Crystal & Symmetry & Case & Functional & Remark & Result \\
\hline
Y2SiS3O14 & P-3m1 & point defect V_{O}[0], under oxygen-rich conditions & ML-r2SCAN & - & defect formation energy 2.85 eV \\
Hf2Au contact on diamond(001) & - & - & ML-r2SCAN & - & energy per unit interface area 2.84 J m⁻² \\
ZrTiIr & P4/nmm & (001) surface & ML-RPBE & - & ΔE_C (RPBE) 0.73 eV \\
glassy SiAlTaON (26.7 at.% Si, 6.7 at.% Al, 1.8 at.% Ta, 59 at.% O and 5.8 at.% N) & - & - & an ML model of a learned potential & - & mass density ρm 2.65 g/cm^3 \\
La3Ce2PuN6 & C2/m & N vacancy (V_{N}) diffusion, path: the easiest & ML-r²SCAN on a learned potential's paths & - & migration energy ΔEm 1.81 eV \\
Au in Al at 500 K & - & - & ML-r2SCAN & - & segregation free energy at grain boundaries (ΔF_seg) -0.45 eV \\
La4GaSn3 & Pmm2 & - & ML-r2SCAN & - & formation energy from the elements -0.87 eV per atom \\
PrHfNbAu2 & R3m & - & ML-PBEsol & - & resistivity ρ at 300 K 51 micro-ohm cm \\
Ba6YBAs2Se14 & Pnma & at 300 K & ML-r²SCAN+rVV10 & - & isotopically pure lattice thermal conductivity 0.45 W/m-K \\
BeZrSb2 & P-4m2 & - & ML-r²SCAN+rVV10 & - & formation energy from the elements -0.27 eV per atom \\
Sc6Ge & Amm2 & - & ML-r²SCAN, quasi-harmonic to first order & - & average linear CTE at 300 K (r2SCAN) 10.9 ppm/K \\
In(101) on a rutile-structured SnO2(100) substrate & - & - & ML-r²SCAN+rVV10 & this method failed a lab check & ideal work of separation (W_sep) 0.90 J m⁻² \\